crystal; functional; remark; Young's modulus (Y) [GPa]
amorphous Ta0.55Zr0.31Ti0.14Ox; ML-r2SCAN+rVV10; a learned potential made the glass; 106
amorphous Y66Al28Nb6 oxide; ML-r2SCAN+rVV10; a learned potential made the glass; 117